# Properties predicted by machine learning for known or invented materials (not calculations)

Formula	Functional	Remark	Result
amorphous Ga70Ge18S12	ML-r2SCAN+D3	a learned potential made the glass	estimated electronic band gap ignoring tail states 1.60 eV
amorphous Si0.43Al0.37Y0.2O1.541N0.116	ML-hybrid DFT (HSE06)	a learned potential made the glass	estimated band gap including tail states 5.00 eV
amorphous (TiO2)0.581(Al2O3)0.163(SiO2)0.256	ML-DFT (r2SCAN)	a learned potential made the glass	estimated band gap including tail states 2.95 eV
amorphous Si0.64Al0.21Ta0.15O1.609N0.24	ML-DFT (r2SCAN)	a learned potential made the glass	estimated band gap including tail states 3.03 eV
amorphous Nb50Sc13S37	ML-hybrid DFT (HSE06)	a learned potential made the glass	estimated electronic band gap ignoring tail states 3.03 eV
amorphous S56Ta38Al6 oxide	ML-DFT (r2SCAN)	a learned potential made the glass	estimated band gap including tail states 3.45 eV
amorphous Ga13Si10Te27S50	ML-hybrid DFT (HSE06)	a learned potential made the glass	estimated electronic band gap ignoring tail states 1.76 eV
amorphous Si65Cu24Ti8Y3 oxide	ML-hybrid DFT (HSE06)	a learned potential made the glass	estimated band gap including tail states 4.69 eV
amorphous (SiO2)0.603(MgO)0.279(Al2O3)0.061(La2O3)0.056	ML-DFT (r2SCAN)	a learned potential made the glass	estimated band gap including tail states 4.34 eV
amorphous Ga26Ge26S48	ML-r2SCAN+D3	a learned potential made the glass	estimated electronic band gap ignoring tail states 1.81 eV
amorphous Si0.53Al0.28Y0.19O1.219N0.364	ML-hybrid DFT (HSE06)	a learned potential made the glass	estimated band gap including tail states 4.64 eV
amorphous Ge23.9Y11.3O64.8	ML-hybrid DFT (HSE06)	a learned potential made the glass	estimated band gap including tail states 4.78 eV
amorphous Si58Al35La7 oxide	ML-DFT (r2SCAN)	a learned potential made the glass	estimated band gap including tail states 4.33 eV
amorphous (Y2O3)0.317(Al2O3)0.309(SiO2)0.374	ML-hybrid DFT (HSE06)	a learned potential made the glass	estimated band gap including tail states 5.48 eV
amorphous Si52As48	ML-hybrid DFT (HSE06)	a learned potential made the glass	estimated electronic band gap ignoring tail states 2.00 eV
amorphous (La2O3)0.377(SiO2)0.462(Y2O3)0.085(Sc2O3)0.077	ML-DFT (r2SCAN)	a learned potential made the glass	estimated band gap including tail states 4.35 eV
amorphous Si0.63Al0.37O1.459N0.237	ML-hybrid DFT (HSE06)	a learned potential made the glass	estimated band gap including tail states 4.92 eV
amorphous (Ga2O3)0.453(SiO2)0.438(Sc2O3)0.109	ML-DFT (r2SCAN)	a learned potential made the glass	estimated band gap including tail states 3.72 eV
amorphous S10Se90	ML-hybrid DFT (HSE06)	a learned potential made the glass	estimated electronic band gap ignoring tail states 2.29 eV
amorphous (SrO)0.604(SiO2)0.354(Al2O3)0.042	ML-DFT (r2SCAN)	a learned potential made the glass	estimated band gap including tail states 3.98 eV
amorphous Si28.2Sr6.1La3.8O49.6N12.4	ML-hybrid DFT (HSE06)	a learned potential made the glass	estimated band gap including tail states 4.61 eV
amorphous Si0.79Y0.21O0.948N0.632	ML-hybrid DFT (HSE06)	a learned potential made the glass	estimated band gap including tail states 4.47 eV
amorphous Ge21Se34S45	ML-r2SCAN+D3	a learned potential made the glass	estimated electronic band gap ignoring tail states 2.11 eV
amorphous Ga7Ge6Se87	ML-r2SCAN+D3	a learned potential made the glass	estimated electronic band gap ignoring tail states 1.51 eV
amorphous As24Te47S29	ML-hybrid DFT (HSE06)	a learned potential made the glass	estimated electronic band gap ignoring tail states 1.56 eV
amorphous As42Se58	ML-hybrid DFT (HSE06)	a learned potential made the glass	estimated electronic band gap ignoring tail states 2.18 eV
amorphous Ge23Sb18S59	ML-r2SCAN+D3	a learned potential made the glass	estimated electronic band gap ignoring tail states 1.97 eV
amorphous Al62Sb33Ti5 oxide	ML-DFT (r2SCAN)	a learned potential made the glass	estimated band gap including tail states 3.11 eV
amorphous Si86Al14 oxynitride with 39% N	ML-hybrid DFT (HSE06)	a learned potential made the glass	estimated band gap including tail states 4.69 eV
amorphous (Al2O3)0.71(Ta2O5)0.18(Ga2O3)0.11	ML-DFT (r2SCAN)	a learned potential made the glass	estimated band gap including tail states 3.96 eV
amorphous Ge41Sr39Ti20 oxynitride with 23% N	ML-DFT (r2SCAN)	a learned potential made the glass	estimated band gap including tail states 2.80 eV
amorphous Si88Ta8Mg4 oxynitride with 39% N	ML-DFT (r2SCAN)	a learned potential made the glass	estimated band gap including tail states 2.54 eV